* a-In26Ge6Te68 (at.%): ML-r2SCAN (remark: a learned potential made the glass) dielectric constant κ (static) 26
* a-SnO2–SiO2–ZnO–In2O3 (48.9 mol% SnO2, 22.8 mol% SiO2, 19.6 mol% ZnO, 8.7 mol% In2O3): ML-r2SCAN (remark: a learned potential made the glass) dielectric constant κ (static) 12